Surrogate-model predictions

Crystal & Symmetry & Case & Method & Remark & Charge-state transition level (0/2-) referenced to the VBM [eV] \\
\hline
o-HfO$_2$ & Pca2$_1$, orthorhombic & vacancy–O complex (V$_{Hf}$–O$_{i}$) & ML-HSE06 hybrid DFT & shallow levels aren't counted & 1.88 \\